Crystal	Symmetry	Case	Theory	Remark	Result
Ni1 S5 V2	C2, monoclinic	(20-1) surface plane	ML-RPBE	-	oxygen adsorption energy calculated with the RPBE functional 1.67 eV
MoO3(100) on top of hexagonal CdSe(10-10)	-	-	ML-r²SCAN+rVV10	this method failed a lab check	separation work 0.21 J/m²
B2 Ca2 Mg1 N4	P-6, hexagonal	-	ML-r2SCAN	-	bulk modulus 100 GPa
Ge2 In2 O7	C2/m, monoclinic	In vacancy migration, ion charge: 3, path: the easiest	ML-r²SCAN on a learned potential's paths	-	migration energy barrier 1.86 eV
Au	Fm-3m	dilute Sn solute	ML-r2SCAN	-	solution energy referenced to the solute's elemental chemical potential 0.10 eV
Bi(0001)/Sn-terminated orthorhombic perovskite-type SrSnO3(010)	-	-	ML-r²SCAN+rVV10 with HSE06 band edges	-	barrier height Φ_Bn 1.00 eV
Cl11 Mg5 Rb1	C2/m, monoclinic	Rb vacancy migration, ion charge: 1, path: the easiest	ML-r²SCAN+rVV10 on a learned potential's paths	-	migration energy barrier 0.74 eV
amorphous SiO2/HfO2 stack with an oxide layer whose cations are 50% barium and 50% sodium	-	-	ML-r2SCAN	a learned potential made the glass; this method failed a lab check; the HfO2 is largely crystalline	threshold voltage shift ΔV_th -1.499 V